Estimated by a model fitted to DFT

At the estimated r2SCAN meta-GGA level, C migration by the interstitial mechanism in AlN (P63mc) (wurtzite, charge +4) shows a migration barrier of 1.92 eV.
According to estimated r2SCAN meta-GGA, diffusion of the Cu_{Mg}-Vac_{Mg} complex in rock-salt magnesia (q = -1) has a migration barrier of 2.18 eV.
According to ML-estimated r2SCAN meta-GGA, diffusion of the Zr_{N}-Vac_{N} complex in WC-type tantalum mononitride has a migration barrier of 4.9 eV.
At the ML-estimated r2SCAN meta-GGA level, P migration by the interstitial mechanism in SiC (F-43m) (3C, charge +1) shows a migration barrier of 1.98 eV.
At the estimated HSE06 hybrid DFT level, interstitial tungsten diffusion in bulk 2H-molybdenum disulphide (q = +4) shows a migration barrier of 1.6 eV.
According to ML-estimated r2SCAN meta-GGA, interstitial gallium diffusion in rutile germania (q = +1) has a migration barrier of 0.6 eV.
At the ML-predicted r2SCAN meta-GGA level, interstitial vanadium diffusion in β-silicon nitride (q = +1) shows a migration barrier of 0.63 eV.
At the ML-estimated HSE06 hybrid DFT level, Te migration by the interstitial mechanism in HfZrO4 (Pc) (ordered ferroelectric, charge 0) shows a migration barrier of 1.06 eV.